Estimated by a model fitted to DFT

We ran ML-r²SCAN+rVV10 on a CoSn2 (101) (I4/mcm)/Mg (10-11) (P6_3/mmc) junction and found that its work of interfacial separation is 1.39 J m⁻².

When a Cu2WS4 (001) (I-42m)/Sb2S3 (100) (Pnma) junction is calculated with ML-r²SCAN+rVV10, the work of interfacial separation is 0.21 J m⁻².

We ran ML-r²SCAN+rVV10 on a LaFeO3 (100) (Pnma)/Si3Ge (110) (P-4m2) [diamond structure (100)] junction and found that its work of interfacial separation is 1.69 J m⁻².

We ran ML-r²SCAN+rVV10 on a Zr5Te4 (100) (I4/m)/Cu (111) (Fm-3m) junction and found that its work of interfacial separation is 1.14 J m⁻².

When a NbSe3 (001) (P2_1/m)/Ag (110) (Fm-3m) junction is calculated with ML-r²SCAN+rVV10, the work of interfacial separation is 1.1 J m⁻².

When an YP (100) (Fm-3m)/Co2MnSi (110) (Fm-3m) junction is calculated with ML-r²SCAN+rVV10, the work of interfacial separation is 1.95 J m⁻².

We ran ML-r²SCAN+rVV10 on I-4 ZnIn2Se4(100) on P4/nmm LaOCl(001) and found that its work of interfacial separation is 0.25 J m⁻².

When P42/mnm TaO2(100) on I41/a SrAu2O4(110) is calculated with ML-r²SCAN+rVV10 (remark: this method failed a lab check: work of separation), the work of interfacial separation is 3.03 J m⁻².

When R-3m KPrO2(0001) on Pmn21 Cu3PSe4(010) is calculated with ML-r²SCAN+rVV10, the work of interfacial separation is 0.46 J m⁻².

When a CrB (021) (Cmcm)/LiCoO2 (0001) (R-3m) junction is calculated with ML-r²SCAN+rVV10 (remark: this method failed a lab check: work of separation), the work of interfacial separation is 1.08 J m⁻².

We ran ML-r²SCAN+rVV10 on Al (111) in contact with rock salt-type KCl (110) (remark: this method failed a lab check: a work of adhesion's change between two substrates) and found that its work of separation (WoS) is 0.37 J m⁻².

We ran ML-r²SCAN+rVV10 on a CuTe (001) (Pmmn)/LaSeF (10-10) (P6_3/mmc) junction (remark: this method failed a lab check: work of separation) and found that its work of interfacial separation is 0.26 J m⁻².

When a CrB (021) (Cmcm)/In2Ge2O7 (110) (C2/m) junction is calculated with ML-r²SCAN+rVV10 (remark: this method failed a lab check: work of separation), the work of interfacial separation is 3.04 J m⁻².

When a ThN (100) (Fm-3m)/YSi2 (101) (I4_1/amd) junction is calculated with ML-r²SCAN+rVV10, the work of interfacial separation is 1.7 J m⁻².

We ran ML-r²SCAN+rVV10 on Fm-3m YH2(111) on F-43m SiC(100) (remark: this method failed a lab check: work of separation) and found that its work of interfacial separation is 3.93 J m⁻².

We ran ML-r²SCAN+rVV10 on a Te (10-10) (P3_121)/LaYO3 (100) (Pnma) junction and found that its work of interfacial separation is 0.67 J m⁻².